These calculated values have been blurred a little, so none is exact.

If you need the energy of an interstitial in bulk GaAs relative to the main interface site for interfacial Li_i in GaAs/Ge(001) (1.55×10¹⁴ cm⁻²), approximate DFT (r2SCAN) gives 0.2 eV.
Within approximate DFT (r2SCAN), the upper bound for the barrier height of long-range 3-D migration for titanium-vacancy-assisted migration of titanium-site vanadium in C54 titanium disilicide comes to about 4.68 eV.
For a system consisting of nitrogen-vacancy-assisted migration of nitrogen-site arsenic in orthorhombic disilicon dinitride oxide (+1 charge state) (remark: The program warned of excitonic_instability at the lowest form or on the highest hop, so an electronic state may not be the lowest; At the highest saddle the closed shell isn't the lowest electronic state), the approximate hybrid DFT (HSE06) migration barrier along [0 0 1] is 4.76 eV.
The approximate DFT (r2SCAN) prediction for the interfacial segregation energy relative to bulk GaN of Cd incorporated on Al or Ga sites at the Al0.25Ga0.75N/GaN(0001) heterojunction interface (2.85×10¹⁴ cm⁻²) is 0.01 eV.
The approximate r2SCAN+rVV10 work of separation for TiAl(110) (P4/mmm) on top of InP(110) (F-43m) (remark: this method failed a lab check: work of separation) is about 2.39 J/m^2.
Note that the approximate r2SCAN+rVV10 with HSE06 band edges band offset VBM(Ba3SiO5) − VBM(CaNb2O6) for Ba3SiO5(110) (I4/mcm) on a CaNb2O6(100) (Pbcn) substrate is about 1.03 eV.
Applied to SnS2 on WSeTe (remark: unreliable, as it has next to no gap), approximate r2SCAN+rVV10 with HSE06 band edges gives the band offset CBM(SnS2) − CBM(WSeTe) as -1.1 eV.
The segregation energy at the most favourable site that approximate DFT (r2SCAN) assigns to a solid solution of phosphorus in ruthenium at a temperature of 600 K is -1.7 eV.
At the approximate DFT (r2SCAN) level, the vacancy formation energy E_f for iridium-vacancy-assisted migration of iridium-site copper in iridium is about 1.3 eV.
[approximate hybrid DFT (HSE06)] The association energy (positive = bound) for In_{Si}^× + Ni_{i}^× ⇌ (In_{Si}-Ni_{i})^× for a substitutional indium atom next to the nickel interstitial (In_{Si}–Ni_{i}) in silicon is about 0.60 eV.
